A fitted model's guesses for known or invented materials:

- WSc₈N₁₀ (C2/m): ML-DFT-r2SCAN E_f -1.9 eV/atom
- thallium in platinum at 600 K: ML-DFT-r2SCAN segregation free energy at grain boundaries (ΔF_seg) -0.4 eV
- Nb₃WAs₆O₂₄ (R3): ML-DFT-HSE06 estimated bandgap 1.0 eV
- junction between KₓAg₁₋ₓNbO₃ (x = 0.5) and AgTaO₃, pseudomorphic on GdScO₃(001): an ML model of a dielectric-dependent hybrid + SOC (remark: this method failed a lab check) band offset VBM(K₀.₅Ag₀.₅NbO₃) − VBM(AgTaO₃) -0.2 eV
- TeO₃ (P6₃): ML-DFT-r2SCAN shear modulus 76 GPa
- (010)-oriented MoW₂Ta₃ThS₁₂ surface (P2₁/m): ML-r2SCAN+rVV10 surface energy σ 1.0 J/m2
- GaCa₂N (P2₁/m): ML-DFT-r2SCAN estimated bandgap 0.0 eV
- (101̄4)-oriented Cs₆OCl₄ surface (R3̄c): ML-r2SCAN+rVV10 surface energy σ 0.2 J/m2
- GeSeO (I2₁2₁2₁), temperature: 300: ML-DFT-r2SCAN mean κ_lat at room temperature with no phonon–isotope scattering (r2SCAN phonon BTE) 4 W/m-K
- Sr₃ZnCa₂O₆ (P6₃/mcm): ML-DFT-HSE06 estimated bandgap 4.3 eV
- TaTi₃Si₂ (Pmmm): ML-DFT-r2SCAN shear modulus 93 GPa
- 1L MoSi₂N₄/Pd(111): ML-r2SCAN+rVV10 W_ad (unrelaxed) 0.6 J/m2